orthorhombic NiWO4 (space group Pmm2, no. 25)
functional: ML-r2SCAN meta-GGA
remark: without LO-TO splitting
highest-frequency Γ mode without LO–TO splitting: 901 cm⁻¹